These calculated values have been blurred a little, so none is exact

According to approximate r2SCAN, interstitial N (N_i) diffusion in θ-Al2O3 (No. 12) (triply negative) has a migration barrier (along [0 1 0]) of 1.13 eV. At the approximate HSE06 level, Va_S-mediated N_S diffusion in zinc blende ZnS (No. 216) (singly positive) shows a migration barrier (in all three dimensions) of 2.74 eV. According to approximate HSE06, interstitial Br (Br_i) diffusion in hexagonal BN (No. 194) (singly positive) has a migration barrier (within the (0 0 1) plane) of 0.26 eV. At the approximate r2SCAN level, interstitial Hf (Hf_i) diffusion in zinc blende AlAs (No. 216) (singly positive, unpaired electrons: 3) (remark: If the spin changes on the way, to 1 unpaired electrons, the barrier in r2SCAN could be as low as 1.39 eV) shows a migration barrier (in all three dimensions) of 2.16 eV. At the approximate HSE06 level, Ru migration by the interstitial mechanism in SnO2 (P42/mnm) (rutile, charge +3, unpaired electrons: 1) (remark: r2SCAN's barrier changed by -0.32 eV from the smaller supercell to the larger, so it may not be converged in the cell's size; If the spin changes on the way, to 3 unpaired electrons, the barrier in r2SCAN could be as low as 1.95 eV; If the spin changes on the way, to 3 unpaired electrons, the barrier in HSE06 could be as low as 2.03 eV) shows a migration barrier (along [1 -1 0]) of 1.7 eV. According to approximate r2SCAN, Va_Pt-mediated Pd_Pt diffusion in fcc Pt (No. 225) has a migration barrier (in all three dimensions) of 1.17 eV. At the approximate r2SCAN level, Be migration by the vacancy mechanism in ZnSe (F-43m) (zinc-blende, on Zn's site, paired with a vacancy of Zn, charge -2) shows a migration barrier (in all three dimensions) of 1.67 eV. According to approximate r2SCAN, interstitial Mo (Mo_i) diffusion in diamond-cubic Si (No. 227) (net charge 0) (remark: At the highest saddle the closed shell isn't the lowest electronic state; If the spin changes on the way, to 2 unpaired electrons, the barrier in r2SCAN could be as low as 2.26 eV; If the spin changes on the way, to 2 unpaired electrons, the barrier in HSE06 could be as low as 2.20 eV; If the spin changes on the way, to 4 unpaired electrons, the barrier in r2SCAN in the smaller cell could be as low as 2.32 eV) has a migration barrier (in all three dimensions) of 3.07 eV. According to approximate r2SCAN, Va_Au-mediated Ni_Au diffusion in fcc Au (No. 225) (remark: 2 of the search's elastic bands or relaxations gave no result, which could hide a lower path) has a migration barrier (in all three dimensions) of 0.69 eV. At the approximate r2SCAN level, interstitial O (O_i) diffusion in hcp Co (No. 194) shows a migration barrier (within the (0 0 1) plane) of 1.05 eV. According to approximate r2SCAN, interstitial He (He_i) diffusion in rhombohedral LaAlO3 (No. 167) (net charge 0) has a migration barrier (in all three dimensions) of 0.81 eV. At the approximate r2SCAN level, Va_Zr-mediated Cr_Zr diffusion in rock salt ZrN (No. 225) (remark: The lowest form has the vacancy as far from the guest as the definition allows, so they may repel, and be kept together only by the definition) shows a migration barrier (in all three dimensions) of 3.52 eV. According to approximate r2SCAN, interstitial P (P_i) diffusion in 3C-SiC (No. 216) (triply positive) (remark: In r2SCAN a form with the displaced host atom further from the guest, or the host further rearranged, lies up to 0.5 eV below the lowest compact form) has a migration barrier (in all three dimensions) of 1.5 eV. At the approximate r2SCAN level, N migration by the interstitial mechanism in YF3 (Pnma) (orthorhombic, charge -3) (remark: r2SCAN's barrier changed by +0.31 eV from the smaller supercell to the larger, so it may not be converged in the cell's size) shows a migration barrier (along [0 0 1]) of 1.83 eV. According to approximate r2SCAN, Va_Hf-mediated In_Hf diffusion in monoclinic HfO2 (No. 14) (net charge -5) (remark: The guest and the vacancy have formal charges of one sign, so they may repel, and be kept together only by the definition) has a migration barrier (along [0 0 1]) of 3.09 eV. According to approximate r2SCAN, Ti migration by the interstitial mechanism in GaAs (F-43m) (zinc-blende, charge +1, unpaired electrons: 3) has a migration barrier (in all three dimensions) of 2.04 eV. At the approximate r2SCAN level, interstitial Cl (Cl_i) diffusion in rutile GeO2 (No. 136) (singly negative) (remark: In r2SCAN a form with the displaced host atom further from the guest, or the host further rearranged, lies up to 0.3 eV below the lowest compact form) shows a migration barrier (along [0 0 1]) of 0.49 eV. According to approximate r2SCAN, interstitial Cu (Cu_i) diffusion in ordered zinc blende In0.5Ga0.5As (No. 115) (singly positive) (remark: The lowest form's or the saddle's largest moves, in the smaller cell and then in HSE06, add up to over 0.8 Å, so HSE06's value is less sure) has a migration barrier (within the (0 0 1) plane) of 0.85 eV. At the approximate r2SCAN level, Ru migration by the vacancy mechanism in Ag (Fm-3m) (fcc, on Ag's site, paired with a vacancy of Ag) shows a migration barrier (in all three dimensions) of 1.01 eV. At the approximate r2SCAN level, interstitial Fe (Fe_i) diffusion in zinc blende CdTe (No. 216) (singly positive, unpaired electrons: 3) (remark: The search reached its limit of time before it had tried every likely hop, so a lower path is likelier than usual) shows a migration barrier (in all three dimensions) of 0.01 eV. At the approximate HSE06 level, interstitial Ru (Ru_i) diffusion in monoclinic ZrO2 (No. 14) (singly positive, unpaired electrons: 1) shows a migration barrier (within the (1 0 0) plane) of 3.41 eV. According to approximate HSE06, Y migration by the vacancy mechanism in La2O3 (P-3m1) (hexagonal, on La's site, paired with a vacancy of La, charge -3) has a migration barrier (within the (0 0 1) plane) of 1.53 eV. At the approximate HSE06 level, Ar migration by the interstitial mechanism in TiO2 (I41/amd) (anatase, charge 0) shows a migration barrier (in all three dimensions) of 0.41 eV. According to approximate HSE06, H migration by the interstitial mechanism in CaF2 (Fm-3m) (fluorite-type, charge -1) has a migration barrier (in all three dimensions) of 0.88 eV. According to approximate HSE06, interstitial Ti (Ti_i) diffusion in wurtzite BeO (No. 186) (doubly positive, unpaired electrons: 2) has a migration barrier (within the (0 0 1) plane) of 1.07 eV. At the approximate HSE06 level, Va_Ga-mediated Sc_Ga diffusion in zinc blende GaP (No. 216) (triply negative) shows a migration barrier (in all three dimensions) of 1.87 eV. According to approximate HSE06, interstitial vanadium diffusion in diamond-cubic Ge (No. 227) (doubly positive, unpaired electrons: 3) has a migration barrier (in all three dimensions) of 1 eV. According to approximate r2SCAN, As migration by the interstitial mechanism in HfZrO4 (Pc) (ordered ferroelectric, charge +5) has a migration barrier (along [1 0 0]) of 2.89 eV. According to approximate r2SCAN, interstitial Au (Au_i) diffusion in rock salt MgO (No. 225) (singly negative) has a migration barrier (in all three dimensions) of 0.65 eV. At the approximate r2SCAN level, interstitial Br (Br_i) diffusion in bixbyite In2O3 (No. 206) (singly negative) (remark: In r2SCAN a form with the displaced host atom further from the guest, or the host further rearranged, lies up to 0.3 eV below the lowest compact form) shows a migration barrier (in all three dimensions) of 1.21 eV. According to approximate r2SCAN, interstitial S (S_i) diffusion in garnet Y3Al5O12 (No. 230) (doubly positive) has a migration barrier (in all three dimensions) of 1.4 eV. At the approximate HSE06 level, interstitial Ag (Ag_i) diffusion in bulk 2H-MoS2 (No. 194) (singly positive) shows a migration barrier (within the (0 0 1) plane) of 0.84 eV.